formula	space group	method	plasma frequency ωp [eV]
Mn13In3Co2Pd6	R3m	ML-r²SCAN	2.63
Hf4Zn4Mo3	C2/m	ML-r²SCAN	3.00
intermetallic Sc₂Pt₅Ga	No. 55	ML-r²SCAN	2.85
Ba₉Sr₃Dy₂Mn₄Au₃	No. 156	ML-r²SCAN	1.29
nickel palladium telluride (Ni₂PdTe₃)	No. 11	ML-r2SCAN+rVV10	3.29
intermetallic CuHg₃	No. 193	ML-r²SCAN	6.78
intermetallic AgAu₅Al₄	No. 71	ML-r²SCAN	6.11
PdIrSi2	Pmm2	ML-r²SCAN	4.89
Ca2PdSn2	C2/m	ML-r²SCAN	3.38
intermetallic Sc₅Bi₄	No. 87	ML-r2SCAN+rVV10	1.65
ZnCaPd4Ga2	P4/mmm	ML-r²SCAN	6.21
Zr6CuGe2	P-62m	ML-r²SCAN	3.22